{"compound": "Ca₃NiPd₈", "space_group": "R3̄m", "method": "ML-r2SCAN meta-GGA", "cohesive energy E_c including the spin-orbit interaction [eV per atom]": 4.19}
{"compound": "Ba₂Ag₄AuSi₃", "space_group": "P4̄m2", "method": "ML-r2SCAN+rVV10", "cohesive energy E_c including the spin-orbit interaction [eV per atom]": 3.76}
{"compound": "Ce₇Zr₁₄Ir₆O₆", "space_group": "Imm2", "method": "ML-r2SCAN meta-GGA", "cohesive energy E_c including the spin-orbit interaction [eV per atom]": 6.41}
{"compound": "RbTlPtCl₄", "space_group": "I4/mcm", "method": "ML-r2SCAN+rVV10", "cohesive energy E_c including the spin-orbit interaction [eV per atom]": 3.17}
{"compound": "V5CrRu6", "space_group": "Cmmm", "method": "ML-r2SCAN meta-GGA", "cohesive energy E_c including the spin-orbit interaction [eV per atom]": 5.59}
{"compound": "Mo2TeSe2O", "space_group": "P3m1", "method": "ML-r2SCAN+rVV10", "cohesive energy E_c including the spin-orbit interaction [eV per atom]": 4.59}
{"compound": "Ti2RhIr", "space_group": "Cmmm", "method": "ML-r2SCAN meta-GGA", "cohesive energy E_c including the spin-orbit interaction [eV per atom]": 6.10}
{"compound": "SrV₃NSe₄", "space_group": "Pmmn", "method": "ML-r2SCAN+rVV10", "cohesive energy E_c including the spin-orbit interaction [eV per atom]": 4.80}
{"compound": "Pt₄RhIr₃", "space_group": "Pmma", "method": "ML-r2SCAN meta-GGA", "cohesive energy E_c including the spin-orbit interaction [eV per atom]": 5.60}
{"compound": "Ga2VAl", "space_group": "Fm-3m", "method": "ML-r2SCAN meta-GGA", "cohesive energy E_c including the spin-orbit interaction [eV per atom]": 3.60}
{"compound": "Sr₂Ag₃TeRu₄", "space_group": "Cm", "method": "ML-r2SCAN meta-GGA", "cohesive energy E_c including the spin-orbit interaction [eV per atom]": 3.97}
{"compound": "Pd₃AgAu₂", "space_group": "Cmmm", "method": "ML-r2SCAN meta-GGA", "cohesive energy E_c including the spin-orbit interaction [eV per atom]": 3.84}
{"compound": "Y2Ir3PtGa4", "space_group": "P-4m2", "method": "ML-r2SCAN meta-GGA", "cohesive energy E_c including the spin-orbit interaction [eV per atom]": 5.21}
{"compound": "SrAgTiSe3", "space_group": "Pnma", "method": "ML-r2SCAN meta-GGA", "cohesive energy E_c including the spin-orbit interaction [eV per atom]": 4.14}
{"compound": "BaLa₅Ga₃", "space_group": "P6₃/mcm", "method": "ML-r2SCAN meta-GGA", "cohesive energy E_c including the spin-orbit interaction [eV per atom]": 3.68}
{"compound": "NaAuHfO3", "space_group": "Cm", "method": "ML-r2SCAN meta-GGA", "cohesive energy E_c including the spin-orbit interaction [eV per atom]": 5.50}